Estimated by a model fitted to DFT

With ML-r2SCAN+rVV10, we obtain for the CoSi (110) (FeSi structure)–Ti (0001) interface (remark: this method has passed no lab check, and failed one on pairs that react) a work of interfacial separation per unit area of 4.2 J/m2. Calculations on Fm-3m Al(111) on P63/mmc MnBi(10-10) with ML-r2SCAN+rVV10 yield an interface separation energy of 1.1 J/m2. Calculations on the bcc Nb (100)/cubic TaN (100) interface with ML-r2SCAN+rVV10 yield an interface separation energy of 2.8 J/m2. Calculations on the triclinic HfZrO4 (001) [baddeleyite (001)]/cubic LiCl (100) interface with ML-r2SCAN+rVV10 yield an interface separation energy of 1.1 J/m2. With ML-r2SCAN+rVV10, we obtain for P4/nmm HfSiS(001) on I4/mmm HfH2(101) an interface separation energy of 1.1 J/m2. With ML-r2SCAN+rVV10, we obtain for P63/mmc ZrNi3(0001) on Fm-3m Co(110) an interface separation energy of 4 J/m2. Calculations on P63/mmc PtSb(10-10) on P4/mmm FeNi(101) with ML-r2SCAN+rVV10 yield an interface separation energy of 2.3 J/m2. Calculations on Pm-3m ScAl3(110) on I4/mcm Ta5Si3(110) with ML-r2SCAN+rVV10 yield an interface separation energy of 3.4 J/m2.